Surrogate-model predictions

Q: What does estimated r2SCAN+rVV10 give for a Nb2Se3 (10-1) [P21/m]/TaC (100) [Fm-3m] junction?
A: The ideal work of separation (W_sep) is 0.96 J m⁻².

Q: What does estimated r2SCAN+rVV10 give for an YB2 (10-11) [P6/mmm]/CsCl (110) [Pm-3m] junction (remark: this method failed a lab check: work of separation)?
A: The ideal work of separation (W_sep) is 0.52 J m⁻².

Q: What does estimated r2SCAN+rVV10 give for an InS (100) [Pnnm]/Li3Sb (110) [Fm-3m] junction?
A: The ideal work of separation (W_sep) is 0.84 J m⁻².

Q: What does estimated r2SCAN+rVV10 give for I41/amd Sn(110) on I41/amd ScVO4(100) (remark: this method failed a lab check: work of separation)?
A: The ideal work of separation (W_sep) is 0.52 J m⁻².

Q: What does estimated r2SCAN+rVV10 give for a SrAgP (0001) [P63/mmc]/BN (111)B [F-43m] junction?
A: The ideal work of separation (W_sep) is 1.73 J m⁻².

Q: What does estimated r2SCAN+rVV10 give for a CuBr (110) [F-43m]/ThOTe (001) [P4/nmm] junction?
A: The ideal work of separation (W_sep) is 0.21 J m⁻².

Task: estimate the estimated r2SCAN+rVV10 result for a RuB2 (100) [Pmmn]/SnO2 (100) [P42/mnm] junction (remark: this method failed a lab check: work of separation).
Answer: ideal work of separation (W_sep) 2.51 J m⁻²

Task: estimate the estimated r2SCAN+rVV10 result for a Sc5Ge3 (10-10) [P63/mcm]/Re (10-10) [P63/mmc] junction.
Answer: ideal work of separation (W_sep) 3.98 J m⁻²

Q: What does estimated r2SCAN+rVV10 give for an Au (111) [Fm-3m]/Zr2InN (10-10) [P63/mmc] junction?
A: The ideal work of separation (W_sep) is 2.43 J m⁻².

Q: What does estimated r2SCAN+rVV10 give for a CrCl3 (0001) [R-3]/CsF (100) [Fm-3m] junction?
A: The ideal work of separation (W_sep) is 0.18 J m⁻².

Q: What does estimated r2SCAN+rVV10 give for a GaF3 (01-12) [R-3c]/LaBO3 (101) [Pnma] junction?
A: The ideal work of separation (W_sep) is 1.14 J m⁻².

Task: estimate the estimated r2SCAN+rVV10 result for Pmn21 WTe2(001) on I41/amd YVO4(110) (remark: this method failed a lab check: work of separation).
Answer: ideal work of separation (W_sep) 0.32 J m⁻²

Task: estimate the estimated r2SCAN+rVV10 result for Pm-3m TiIr3(111) on Pm-3m MgAg(100).
Answer: ideal work of separation (W_sep) 3.13 J m⁻²

Task: estimate the estimated r2SCAN+rVV10 result for a Gd2O3 (110) [Ia-3]/Ca2Si (011) [Pnma] junction.
Answer: ideal work of separation (W_sep) 1.45 J m⁻²

Q: What does estimated r2SCAN+rVV10 give for Be(0001) on Mo-ended Mo3Si(110) (A15 structure) (remark: this method has passed no lab check, and failed one on pairs that react)?
A: The separation work is 4.26 J m⁻².

Q: What does estimated r2SCAN+rVV10 give for a Cu15Si4 (100) [I-43d]/SrS (100) [Fm-3m] junction (remark: this method failed a lab check: work of separation)?
A: The ideal work of separation (W_sep) is 0.95 J m⁻².

Q: What does estimated r2SCAN+rVV10 give for a BN (100) [F-43m]/Li3P (0001) [P63/mmc] junction?
A: The ideal work of separation (W_sep) is 2.17 J m⁻².

Task: estimate the estimated r2SCAN+rVV10 result for Ba (110) on top of ZrSi2 (001) (remark: this method has passed no lab check, and failed one on pairs that react).
Answer: separation work 1.55 J m⁻²

Q: What does estimated r2SCAN+rVV10 give for a Cr5B3 (101) [I4/mcm]/LiBr (110) [Fm-3m] junction (remark: this method failed a lab check: work of separation)?
A: The ideal work of separation (W_sep) is 0.8 J m⁻².

Q: What does estimated r2SCAN+rVV10 give for a TaB2 (10-12) [P6/mmm]/MoO2 (001) [P42/mnm] junction?
A: The ideal work of separation (W_sep) is 2.8 J m⁻².

Q: What does estimated r2SCAN+rVV10 give for Cmcm TaB(010) on F-43m AlSb(110) (remark: this method failed a lab check: work of separation)?
A: The ideal work of separation (W_sep) is 3.19 J m⁻².

Q: What does estimated r2SCAN+rVV10 give for a HfN (100) [Fm-3m]/Rb2HgO2 (001) [I4/mmm] junction (remark: this method failed a lab check: work of separation)?
A: The ideal work of separation (W_sep) is 0.97 J m⁻².

Q: What does estimated r2SCAN+rVV10 give for a NbB2 (10-11) [P6/mmm]/NiSb2 (010) [Pnnm] junction?
A: The ideal work of separation (W_sep) is 1.34 J m⁻².

Task: estimate the estimated r2SCAN+rVV10 result for a NbAs (001) [I41md]/Y2Ti2O7 (100) [Fd-3m] junction (remark: this method failed a lab check: work of separation).
Answer: ideal work of separation (W_sep) 1.65 J m⁻²